Compound  Symmetry  Case  Functional  Vacuum work function [eV]
Co2CuSi3Ni7Ge3  Cmc21  (011) surface  ML-DFT-r2SCAN  4.77
Pt₂Te(31-2)  No. 12  -  ML-DFT-r2SCAN  4.73
BaAlGe  P63/mmc  (10-13) surface  ML-DFT-r2SCAN  2.86
Fe₃Ge₄(31-1)  No. 12  -  ML-DFT-r2SCAN  4.47